Learned estimates of DFT results for real and hypothetical materials.

ML-r2SCAN gives Tc3Si on amorphous ZrO2 with 7 O/nm² between them (remark: a learned potential made the glass) a unrelaxed work of separation of 2.79 J/m². ML-r2SCAN gives a Tc3Be gate electrode on amorphous silica (remark: a learned potential made the glass) a unrelaxed work of separation of 1.53 J/m². ML-r2SCAN gives a NiCd gate electrode on amorphous hafnium oxide (remark: a learned potential made the glass) a unrelaxed work of separation of 0.70 J/m². ML-r2SCAN gives a Fe3Ca gate electrode on amorphous alumina (remark: a learned potential made the glass) a unrelaxed work of separation of 2.20 J/m².